Machine-learning estimates, not calculations

{"compound": "monoclinic HfO2", "system": "N_i defect adjacent to P occupying one O site", "method": "surrogate HSE06", "binding energy with the Fermi level at mid-gap [eV]": 1.51}
{"compound": "silicon", "system": "Al on Si's site next to Li on Si's site", "method": "ML-HSE06", "pair binding energy at total charge -2 [eV]": 0.24}
{"compound": "monoclinic ZrO2", "space_group": "P21/c", "system": "Si on the Zr site beside Al in place of one Zr atom", "method": "ML-estimated HSE06", "association energy for Al_Zr(+1) + Si_Zr(+1) → Al_Zr–Si_Zr(+2) [eV]": 0.7}
{"compound": "wurtzite GaN", "system": "W_Ga substitution beside Sc replacing a Ga atom", "method": "ML-estimated HSE06", "E_B (neutral) [eV]": 0.19}
{"compound": "α-Al2O3", "space_group": "R-3c", "system": "first-neighbour pair formed by the F_O substitutional defect and Fe at a site normally held by Al", "method": "estimated HSE06", "binding energy (positive if they attract) (between neutral defects) [eV]": 4.64}
{"compound": "4H-SiC", "system": "nearest-neighbor pair of an O interstitial and Ge in place of one C atom", "method": "ML-estimated HSE06", "binding energy (positive if they attract) (between neutral defects) [eV]": 0.02}
{"compound": "α-quartz SiO2", "system": "C_O-Te_O complex", "method": "ML-HSE06", "energy lowering upon pairing, C_O(0) + Te_O(0) → C_O–Te_O(0) [eV]": 1.6}
{"compound": "cubic diamond (C)", "system": "Au on C's site next to P on C's site", "method": "surrogate HSE06", "reaction energy gain for Au_C(-2) + P_C(0) → Au_C–P_C(-2) [eV]": 3.77}